Neural-network predictions for known or invented materials

Within ML-r2SCAN, La5Zn8Ag3Pt4 (space group Amm2) is found to have a predicted Eg of 0.0 eV.
VCdCu4Ge4O16 (space group Im-3) was studied in ML-r2SCAN, where its B0 equals 235 GPa.